ML-r²SCAN gives a MgSi electrode on amorphous Al2O3, with 2 interfacial O atoms per nm² (remark: a learned potential made the glass; this method failed a lab check) a WF_eff of 3.47 eV. ML-r²SCAN gives a Tc3Ni electrode on amorphous HfO2, with 2 interfacial O atoms per nm² (remark: a learned potential made the glass; this method failed a lab check) a WF_eff of 4.41 eV. ML-r²SCAN gives a largely disordered Tl3Sr electrode on amorphous HfO2 (remark: a learned potential made the glass; this method failed a lab check) a WF_eff of 3.48 eV. ML-r²SCAN predicts that a BiTl electrode on amorphous SiO2 (remark: a learned potential made the glass; this method failed a lab check) has a WF_eff of 3.79 eV.